Compound, Symmetry, Method, Distance to the next valence band [eV]
C11H13FO2Lu, Cc, ML-r2SCAN+rVV10, 0.002
LaHCa₂O₆, "R3, #146", ML-r2SCAN meta-GGA, 0.012